Estimates, from a fitted model

Columns: ML-estimated second-order elastic constant C13 [GPa]; ML-estimated bulk modulus [GPa]; ML-estimated thermal conductivity λ [W/(m K)]; ML-estimated highest Raman-active frequency [cm⁻¹]
intermetallic YCo 54 78 13.9 210
Cd3SbClF14 20 29.5 1.08 720
YCo2B2C 130 192 25.3 1100
FeClF 28 43.5 2.77 460
Ti0.9V0.1O2 150 202 4.19 840
gallium(II) oxide 61 95 20.1 630
Re5SiSe2 100 159 6.8 450
Zr0.92Ce0.08O2 76 166 5.1 730